- cadmium zinc antimonide CdZnSb₄ (space group F222), vacant Sb site (Va_Sb): ML-DD-RSH-CAM (remark: further charges may be stable) E(-1/0) - E_VBM 0.4 eV
- lutetium tantalum oxide Lu₃TaO₇ (space group Pnma), O self-interstitial (Oᵢ): ML-r2SCAN with HSE06 band edges (remark: further charges may be stable) E(-1/0) - E_VBM 1.5 eV